Crystal	Space group	Case	Functional	Ionization potential (IP) [eV]
orthorhombic Gd2ZrO5	Pnma	(001) surface, from the bulk band edges	ML-HSE06	6.94
orthorhombic NaCdVO4	Cmcm	(010) surface, from the bulk band edges	ML-r2SCAN	7.56
rhombohedral NaCu3Te2	R-3m	(0001) surface, from the bulk band edges	ML-HSE06	3.18
rhombohedral VTaF6	R-3	(01-12) surface, from the bulk band edges	ML-HSE06	5.05
monoclinic SrSi2O5	C2/c	(110) surface, from the bulk band edges	ML-r2SCAN	7.70
trigonal AgScS2	P-3m1	(10-12) surface, from the bulk band edges	ML-HSE06	6.01
tetragonal Cs2Mg2Zn2Se5	I-42d	(112) surface, from the bulk band edges	ML-r2SCAN	5.12
monoclinic Na2NbO2(PO4)	C2/c	(100) surface, from the bulk band edges	ML-r2SCAN	5.94
monoclinic Bi3AsS3	P21/m	(001) surface, from the bulk band edges	ML-r2SCAN+rVV10	5.17
triclinic Sr23AgW7TcO48	P-1	(101) surface, from the bulk band edges	ML-HSE06	4.61
monoclinic Zn20O19	Cc	(31-1) surface, from the bulk band edges	ML-r2SCAN	5.45
K2AgCl3	Pnma	(101) surface, from the bulk band edges	ML-HSE06	6.20